# Estimates from a network trained on simulations for real and hypothetical materials (not simulated directly)

According to ML-r2SCAN, Cu6AlSi in P4/mmm has a min. plasma freq. of 7.40 eV.